Ga/4H-SiC(0001̄) metal-semiconductor junction / ML-r²SCAN / interface energy E_int: 1.41 J m⁻²
Mg on GaAs(001) / ML-r²SCAN / interface energy E_int: -0.18 J m⁻²
ZrNi2Ga on AlGaN2(10-10) / ML-r²SCAN / interface energy E_int: 0.68 J m⁻²
Ni₃B/In₂AsP(001) metal-semiconductor junction / ML-r²SCAN / interface energy E_int: 0.85 J m⁻²
GdSi₂/ZnS(110) metal-semiconductor junction / ML-r²SCAN / interface energy E_int: -0.80 J m⁻²
PdCu3 on 4H-SiC(000-1) / ML-r²SCAN / interface energy E_int: 1.29 J m⁻²
YCu₅/3C-SiC(001) metal-semiconductor junction / ML-r²SCAN / interface energy E_int: 1.53 J m⁻²
AuSn/BeTe(001) metal-semiconductor junction / ML-r²SCAN / interface energy E_int: 0.61 J m⁻²
GdB6 on AlGaSb2(001) / ML-r²SCAN / interface energy E_int: 0.78 J m⁻²
RhGa/BAs(110) metal-semiconductor junction / ML-r²SCAN / interface energy E_int: 1.38 J m⁻²
ScRh/AlGaSb₂(001) metal-semiconductor junction / ML-r²SCAN / interface energy E_int: 0.44 J m⁻²
Sc/CdS(0001̄) metal-semiconductor junction / ML-r²SCAN / interface energy E_int: -3.73 J m⁻²